Surrogate-model predictions for possibly hypothetical materials (not calculations)

Calculations on InAuGeS3 (space group Cmcm) with ML-r²SCAN yield a stiffness matrix element C13 of 27 GPa. Calculations on Ce4Zr2Ni6Pd3 (space group P-3m1) with ML-r²SCAN yield a stiffness matrix element C13 of 75 GPa. With ML-r²SCAN, we obtain for ErSc9VCu4C12 (space group P4mm) a stiffness matrix element C13 of 81 GPa. Calculations on ScAgSn2S4 (space group P2/m) with ML-r²SCAN yield a stiffness matrix element C13 of 54 GPa. Calculations on La2TiS5 (space group Pnma) with ML-r²SCAN yield a stiffness matrix element C13 of 55 GPa. With ML-r²SCAN, we obtain for Ba2Zn7Si (space group P-4m2) a stiffness matrix element C13 of 41 GPa. Calculations on LaRu5Au2 (space group I4/mmm) with ML-r²SCAN yield a stiffness matrix element C13 of 114 GPa. With ML-r2SCAN+rVV10, we obtain for GeAu2OF9 (space group C2) a stiffness matrix element C13 of 24 GPa. Calculations on Ce5Si3 (space group I4/mcm) with ML-r²SCAN yield a stiffness matrix element C13 of 35 GPa. With ML-r²SCAN, we obtain for Li2Th2Si3 (space group Cmcm) a stiffness matrix element C13 of 50 GPa. Calculations on CuZn4S5 (space group I-4) with ML-r²SCAN yield a stiffness matrix element C13 of 67 GPa. With ML-r²SCAN, we obtain for Zr2Mn3Te (space group C2/m) a stiffness matrix element C13 of 38 GPa. With ML-r²SCAN, we obtain for Cr2CuTiSe5 (space group Cmc21) a stiffness matrix element C13 of 49 GPa. With ML-r2SCAN+U, we obtain for InTaVO6 (space group C2/c) a stiffness matrix element C13 of 117 GPa. With ML-r²SCAN, we obtain for Te6RuBi2 (space group P-62m) a stiffness matrix element C13 of 28 GPa. Calculations on V3CZn (space group Cmcm) with ML-r²SCAN yield a stiffness matrix element C13 of 115 GPa. With ML-r²SCAN, we obtain for Zr2Ta3 (space group I4/mmm) a stiffness matrix element C13 of 109 GPa. Calculations on TaV26Cr2Si8 (space group P-31m) with ML-r²SCAN yield a stiffness matrix element C13 of 124 GPa. Calculations on Ca6Co3RhO12 (space group C2/c) with ML-r2SCAN+U yield a stiffness matrix element C13 of 84 GPa. With ML-r²SCAN, we obtain for Ni5Rh4Al (space group P4/mmm) a stiffness matrix element C13 of 179 GPa. Calculations on ScPtAs (space group P-62m) with ML-r²SCAN yield a stiffness matrix element C13 of 104 GPa. With ML-r2SCAN+U+rVV10, we obtain for Zn(N2H5)2(SO4)2 (space group P-1) a stiffness matrix element C13 of 30 GPa. With ML-r²SCAN, we obtain for Ti2CrCo (space group P4/mmm) a stiffness matrix element C13 of 74 GPa. With ML-r²SCAN, we obtain for Th2Sc4TeP4Au2 (space group Amm2) a stiffness matrix element C13 of 68 GPa.